Machine-learning estimates, not calculations

{"compound": "C", "system": "+1 state of interstitial Ti atoms, diamond-cubic", "method": "surrogate r2SCAN", "migration barrier [eV]": 1.9}
{"compound": "AlAs", "system": "interstitial S atoms in the 0 charge state, zinc-blende", "method": "ML-predicted HSE06", "migration energy [eV]": 1.18}
{"compound": "MgO", "space_group": "Fm-3m", "system": "iron hopping via vacancies, rock-salt, on Mg's site, paired with a vacancy of Mg, charge -3", "method": "ML-predicted r2SCAN", "kinetic barrier to long-range diffusion [eV]": 1.74}
{"compound": "TiO2", "space_group": "I41/amd", "system": "Co(i)^+2, anatase", "method": "ML-estimated HSE06", "migration enthalpy [eV]": 0.82}
{"compound": "In2O3", "system": "-3 state of Lu on the In site paired with a In vacancy, bixbyite", "method": "ML-r2SCAN", "migration energy [eV]": 2.51}
{"compound": "WSe2", "space_group": "P63/mmc", "system": "migration of interstitial As, bulk 2H, charge +3", "method": "surrogate r2SCAN", "hopping barrier for long-range diffusion [eV]": 1.41}
{"compound": "BeO", "space_group": "P63mc", "system": "tellurium migration by the vacancy mechanism, wurtzite, on O's site, paired with a vacancy of O, charge +2", "method": "estimated HSE06", "migration barrier [eV]": 4.14}
{"compound": "SnO2", "system": "Br_i carrying total charge -1, rutile", "method": "ML-HSE06", "long-range migration barrier [eV]": 0.34}
{"compound": "monoclinic HfO2", "system": "P_Hf bound to a nearest-neighbour Hf vacancy carrying total charge -3", "method": "ML-estimated r2SCAN", "diffusion barrier [eV]": 4.98}
{"compound": "LiTaO3", "space_group": "R3c", "system": "Pd migration by the interstitial mechanism, rhombohedral, charge 0", "method": "ML-estimated HSE06", "migration energy [eV]": 0.76}
{"compound": "GaSb", "system": "vacancy-assisted La on Ga sites (with V_Ga) in the +3 charge state, zinc-blende", "method": "ML-estimated r2SCAN", "long-range migration barrier [eV]": 2.11}
{"compound": "GaP", "space_group": "F-43m", "system": "-2 state of Ga-site Zr with an adjacent Ga vacancy, zinc-blende", "method": "estimated HSE06", "hopping barrier for long-range diffusion [eV]": 2.22}